monoclinic Ca$_2$Ge$_3$Te$_6$O$_3$ (C2/c) | ML-r2SCAN and r2SCAN+rVV10 | static permittivity: 18.3
SrBa2F6 (P-31m) | ML-r2SCAN+U | shear modulus: 21.0 GPa
HfNi$_2$Ga/ZnSe(110) contact | ML-r2SCAN with HSE06 band edges (remark: this method failed a lab check) | electron barrier: 0.76 eV
Sr2(CN2)Cl2 (C2/m), at 300 K | ML-DFT (r2SCAN) | isotopically pure lattice thermal conductivity: 4.3 W/(m K)
Y5Ge3 on InGaP2(001) | ML-DFT (r2SCAN) | interface energy: -1.14 J/m²
rhombohedral SrNiPdGa (R3m), (11$\bar{2}$0) surface plane | ML-RPBE | adsorption energy of Cl by RPBE: -2.07 eV
TiN(001) on AlF3(01−12) (rhombohedral trifluoride structure) | ML-r2SCAN+rVV10 with HSE06 band edges | electron barrier: 1.53 eV
NbSi15C8As8 (C2) | ML-DFT (r2SCAN) | energy of formation: -0.06 eV per atom
hexagonal WC(10$\bar{1}$0) on a tetragonal MgH$_2$(100) substrate | ML-r2SCAN+rVV10 (remark: this method failed a lab check) | work of separation: 1.69 J/m²
orthorhombic Al$_2$In$_3$GaAu$_{16}$ (Immm), (100) surface plane | ML-DFT (r2SCAN) | adsorption energy of NH3 by r2SCAN: -0.92 eV
cubic yttrium (Im$\bar{3}$m), dilute Ti solute | ML-DFT (r2SCAN) | heat of solution from its element: 0.76 eV
orthorhombic Mn$_3$SiSnTe$_2$ (Pmm2) | ML-DFT (r2SCAN) | estimated band gap: 0.00 eV
bilayer OsMnTeO$_6$ | ML-r2SCAN+rVV10 (remark: this method failed a lab check) | work of separation: 0.474 J/m²
tetragonal Li$_2$BeSiS$_4$ (I$\bar{4}$) | ML-DFT (r2SCAN) | electronic permittivity by r2SCAN: 4.33
film of a-BO$_{1.09}$N$_{0.27}$ on ML WSe$_2$ | ML-r2SCAN with hybrid band edges (remark: a learned potential made the glass; this method failed a lab check) | electron barrier: 2.58 eV
TiNbSn2 (P1) | ML-DFT (r2SCAN) | plasma frequency: 2.08 eV